Approximate values from a learned model for materials that may not exist:

compound & symmetry & theory & remark & result \\
\hline
C₆H₄BrClO & P2₁/c & ML-r2SCAN and r2SCAN+rVV10 & - & optical dielectric constant 3.14 \\
Y (0001) on a rutile-structured TiO₂ (100) substrate & - & ML-r2SCAN+rVV10 & this method failed a lab check & ideal work of separation 2.82 J/m² \\
Sr2CaMg3F12 & P63cm & ML-r2SCAN+rVV10 & - & G 36.1 GPa \\
interface between NbSn₂ and AlN (0001) & - & ML-r2SCAN with HSE06 band edges & this method failed a lab check & electron Schottky barrier 1.85 eV \\